Surrogate-model predictions

estimated HSE06 run on monoclinic Ga₂O₃, Al-Re pair (Al_Ga–Re_Ga) finished: E_bind for Al_Ga⁰ + Re_Ga⁰ ⇌ (Al_Ga–Re_Ga)⁰ (positive means attraction) = -0.02 eV
surrogate HSE06 run on HfO2 in Pca21, interstitial Na next to interstitial Na finished: E_bind for Naᵢ⁻ + Naᵢ⁺ ⇌ (Naᵢ–Naᵢ)⁰ (positive means attraction) = 0.53 eV
ML-estimated HSE06 run on baddeleyite (ZrO₂), Re-Cu pair (Re_Zr–Cuᵢ) finished: E_bind for Fermi level at the host's own trapped hole's level (positive means attraction) = -2.59 eV
ML-estimated HSE06 run on GaAs, Fe-Zn pair (Fe_Ga–Zn_Ga) finished: E_bind for Fermi energy at the conduction band edge (positive means attraction) = -0.3 eV
ML-predicted HSE06 run on wurtzite ZnO in P63mc, As on O's site next to Sn on Zn's site finished: E_bind for As_O⁻ + Sn_Zn²⁺ ⇌ (As_O–Sn_Zn)⁺ (positive means attraction) = 1.59 eV
estimated HSE06 run on beta-Si3N4 in P63/m, interstitial Mn next to interstitial Mn finished: E_bind for Fermi energy at the conduction band edge (positive means attraction) = 0.4 eV
ML-estimated HSE06 run on rutile SnO₂, Ni-Zr pair (Ni_Sn–Zr_Sn) finished: E_bind for Ni_Sn⁻ + Zr_Sn⁰ ⇌ (Ni_Sn–Zr_Sn)⁻ (positive means attraction) = 0.23 eV
ML-HSE06 run on hexagonal La₂O₃, Cr-H pair (Crᵢ–Hᵢ) finished: E_bind for Crᵢ⁻ + Hᵢ⁻ ⇌ (Crᵢ–Hᵢ)²⁻ (positive means attraction) = 0.15 eV
estimated HSE06 run on C in Fd-3m, B on C's site next to interstitial Ni finished: E_bind for B_C⁻ + Niᵢ⁰ ⇌ (B_C–Niᵢ)⁻ (positive means attraction) = 0.25 eV
ML-predicted HSE06 run on cubic BN in F4̄3m, #216, C-P pair (C_B–P_B) finished: E_bind for C_B⁺ + P_B⁰ ⇌ (C_B–P_B)⁺ (positive means attraction) = 1.06 eV
ML-predicted HSE06 run on AlN, O-Li pair (O_N–Liᵢ) finished: E_bind for O_N⁻ + Liᵢ⁺ ⇌ (O_N–Liᵢ)⁰ (positive means attraction) = 1.38 eV
ML-predicted HSE06 run on antiferrodistortive SrTiO₃, F-N pair (F_O–N_O) finished: E_bind for neutral defects (positive means attraction) = 1.91 eV
ML-estimated HSE06 run on alpha-quartz SiO2 in P3221, vacancy of Si next to interstitial F finished: E_bind for neutral defects (positive means attraction) = 2.23 eV
estimated HSE06 run on 4H-SiC, Sc-H pair (Sc_C–Hᵢ) finished: E_bind for neutral defects (positive means attraction) = 2.71 eV
surrogate HSE06 run on α-Al2O3 in R-3c, Mg on Al's site next to interstitial Na finished: E_bind for Mg_Al⁰ + Naᵢ⁺ ⇌ (Mg_Al–Naᵢ)⁺ (positive means attraction) = 0.28 eV
surrogate HSE06 run on 2H-WS2 in P63/mmc, Zr on W's site next to a vacancy of S finished: E_bind for neutral defects (positive means attraction) = 0.39 eV